Machine-learning estimates, not calculations

| Crystal | Theory | Remark | W_sep [J m-2] |
|---|---|---|---|
| Pt₆Si₅(001) (P2₁/m)/SrSn(111) (Cmcm) | ML-estimated r2SCAN+rVV10 | - | 2.1 |
| PrMg(111) (Pm3̄m)/La₄Ti₃O₁₂(011̄2) (R3̄) | ML-estimated r2SCAN+rVV10 | this method failed a lab check: work of separation | 2.2 |
| Si(100) (Fd3̄m)/RbLuS₂(101̄1) (R3̄m) | ML-estimated r2SCAN+rVV10 | - | 1 |
| PtIn₂(110) (Fm3̄m)/NbTe₂(201̄) (C2/m) | ML-estimated r2SCAN+rVV10 | - | 0.8 |
| VH₂(111) (Fm3̄m)/Bi₂O₂Te(101) (I4/mmm) | ML-estimated r2SCAN+rVV10 | this method failed a lab check: work of separation | 0.7 |
| Ta₃B₂(100) (P4/mbm)/SnTe(100) (Fm3̄m) | ML-estimated r2SCAN+rVV10 | this method failed a lab check: work of separation | 2.9 |
| TiB(001) (Pnma)/NaBr(100) (Fm3̄m) | ML-estimated r2SCAN+rVV10 | this method failed a lab check: work of separation | 0.8 |
| LiPd(0001) (P6̄m2)/W(110) (Im3̄m) | ML-estimated r2SCAN+rVV10 | - | 4 |
| YPd₃(110) (Pm3̄m)/PbTiO₃(100) (P4mm) | ML-estimated r2SCAN+rVV10 | this method failed a lab check: work of separation | 2 |